Estimates from a network trained on simulations for materials that may not exist

Q: What does ML-r2SCAN+rVV10 give for TiAl(101) on a NiSi2(111) substrate (remark: this method failed a lab check)?
A: The work of separation is 2.9 J/m².

Q: What does ML-r2SCAN+rVV10 give for CuZn(110) on a CaO(001) substrate (remark: this method failed a lab check)?
A: The work of separation is 0.8 J/m².

Task: estimate the ML-r2SCAN+rVV10 result for Be(0001) on TiO2(100) (rutile structure) (remark: this method failed a lab check).
Answer: work of separation 1.0 J/m²

Task: estimate the ML-r2SCAN+rVV10 result for Co(0001) on a Sr-terminated SrMoO3(001) substrate (remark: this method failed a lab check).
Answer: work of separation 1.4 J/m²

Q: What does ML-r2SCAN+rVV10 give for AgMg(110) on a NaTaO3(001) substrate (remark: this method failed a lab check)?
A: The work of separation is 1.0 J/m².

Task: estimate the ML-r2SCAN+rVV10 result for Sc(0001) on a N-terminated tungsten carbide-structured TaN(10−12) substrate (remark: this method failed a lab check).
Answer: work of separation 4.4 J/m²

Q: What does ML-r2SCAN+rVV10 give for Nb(110) on a B-terminated ZrB2(0001) substrate (remark: this method failed a lab check)?
A: The work of separation is 6.5 J/m².

Task: estimate the ML-r2SCAN+rVV10 result for TiAl(101) on a BeO(11−20) substrate (remark: this method failed a lab check).
Answer: work of separation 0.8 J/m²

Q: What does ML-r2SCAN+rVV10 give for Mo(110) on a Hf-terminated SrHfO3(101) substrate (remark: this method failed a lab check)?
A: The work of separation is 1.8 J/m².

Task: estimate the ML-r2SCAN+rVV10 result for Be(0001) on a Ti-terminated PbTiO3(100) substrate (remark: this method failed a lab check).
Answer: work of separation 1.1 J/m²

Task: estimate the ML-r2SCAN+rVV10 result for Cr(110) on Nb2C(01−12) (anti-CdI2 structure) (remark: this method failed a lab check).
Answer: work of separation 3.6 J/m²

Q: What does ML-r2SCAN+rVV10 give for Rh(111) on a WC-terminated W2C(110) substrate (remark: this method failed a lab check)?
A: The work of separation is 4.9 J/m².

Q: What does ML-r2SCAN+rVV10 give for Pd(111) on a Li2O(111) substrate (remark: this method failed a lab check)?
A: The work of separation is 0.8 J/m².

Q: What does ML-r2SCAN+rVV10 give for La(111) on a CaZrO3(001) substrate (remark: this method failed a lab check)?
A: The work of separation is 1.5 J/m².

Task: estimate the ML-r2SCAN+rVV10 result for Al(111) on a MoO2(−101) substrate (remark: this method failed a lab check).
Answer: work of separation 1.9 J/m²

Task: estimate the ML-r2SCAN+rVV10 result for Sn(100) on an YPO4(100) substrate (remark: this method failed a lab check).
Answer: work of separation 0.5 J/m²

Q: What does ML-r2SCAN+rVV10 give for Cu(111) on a LaGaO3(010) substrate (remark: this method failed a lab check)?
A: The work of separation is 1.9 J/m².

Q: What does ML-r2SCAN+rVV10 give for W(110) on a C54-structured TiSi2(001) substrate (remark: this method failed a lab check)?
A: The work of separation is 4.8 J/m².

Task: estimate the ML-r2SCAN+rVV10 result for Zn(0001) on KTaO3(110) (cubic perovskite structure) (remark: this method failed a lab check).
Answer: work of separation 0.5 J/m²

Q: What does ML-r2SCAN+rVV10 give for RuAl(110) on a ScPO4(100) substrate (remark: this method failed a lab check)?
A: The work of separation is 0.8 J/m².

Task: estimate the ML-r2SCAN+rVV10 result for Pt(111) on a TiC(110) substrate (remark: this method failed a lab check).
Answer: work of separation 4.9 J/m²

Q: What does ML-r2SCAN+rVV10 give for Ta(110) on a LaInO3(100) substrate (remark: this method failed a lab check)?
A: The work of separation is 3.3 J/m².

Q: What does ML-r2SCAN+rVV10 give for Al3Sc(111) on a TiAl-terminated Ti3AlN(001) substrate (remark: this method failed a lab check)?
A: The work of separation is 2.6 J/m².

Q: What does ML-r2SCAN+rVV10 give for Zr(0001) on a SrO(001) substrate (remark: this method failed a lab check)?
A: The work of separation is 1.3 J/m².